Rough figures, taken from calculations and perturbed at random.

With approximate r2SCAN with HSE06 band edges, the hole injection barrier for the MgRh–β-Ga2O3(001) interface (remark: this method failed its lab check) is 4.67 eV.
Question: For nitrogen incorporated on the oxygen sublattice neighboring nitrogen incorporated on the oxygen sublattice (NO–NO) in rhombohedral perovskite lanthanum aluminium oxide, what is the relative energy of the most stable configuration found at 4.03 Å separation (q = -2, closest pair set to zero) in approximate r2SCAN? Answer: about 0.21 eV.
Entry for Cc Cu2GeS3(010) on C2/m As2Te3(001): approximate r2SCAN+rVV10 with HSE06 band edges conduction-band edge of Cu2GeS3 above that of As2Te3 = about -0.19 eV.
Question: For silicon contacted by amorphous Ti0.50Si0.50 (wide sample 5) with C in place of Si at site 1 of plane 4 (4 neighboring Si atoms), what is the ΔΦBn in approximate r2SCAN (VASP, relaxed)? Answer: -0.07 eV.
